Rough figures, taken from calculations and perturbed at random

Crystal, Symmetry, Case, Method, Remark, Result
quartz (SiO2), P3221, O vacancy adjacent to S occupying one O site, approximate HSE06, -, defect-pair binding energy for S_O(0) + v_O(-1) → S_O–v_O(-1) 0.28 eV
wurtzite GaN, -, C on the Ga sublattice next to the S_N substitutional defect, approximate HSE06, -, binding energy associated with C_Ga(+1) + S_N(+1) + e⁻ → C_Ga–S_N(+1) 1.1 eV
quartz-type GeO2, -, P-on-Ge substitution as a nearest neighbour of the F_O substitutional defect, approximate HSE06, F_O–P_Ge(0) has rearranged away from the named sites, binding energy (positive if they attract) (F_O(-1) + P_Ge(+1) → F_O–P_Ge(0)) 0.35 eV
α-Al2O3, -, Ca on the Al sublattice with Ga substituting for Al as its nearest neighbour, approximate HSE06, -, binding energy of the 0 complex -0.05 eV
polar orthorhombic HfO2, -, La on Hf's site next to Si on Hf's site, approximate HSE06, -, neutral binding energy 0.77 eV
zinc-blende InP, -, complex of H at an interstitial site and an interstitial H atom at nearest-neighbour separation, approximate HSE06, -, binding energy (positive if they attract) (H_i(+1) + H_i(+1) → H_i–H_i(+2)) -0.37 eV
4H-SiC, -, one P atom in place of a host C atom directly beside Ga at a site normally held by Si, approximate HSE06, -, binding energy (Fermi level at the valence band's top) 0.44 eV
β-Ga2O3, -, complex of sulfur at an oxygen site and the oxygen vacancy, approximate HSE06, -, stabilization energy of the pair in S_O(0) + v_O(+2) → S_O–v_O(+2) 0.77 eV
w-AlN, -, interstitial H atom and a vacancy on the Al sublattice on neighbouring sites, approximate HSE06, v_Al can rearrange into a lower defect, "complex binding energy, v_Al(0) + H_i(+1) → v_Al–H_i(+1) 2.43 eV"
monoclinic ZrO2, P21/c, substitutional lanthanum on the zirconium sublattice next to a hydrogen interstitial, approximate HSE06, -, neutral-state association energy 4.3 eV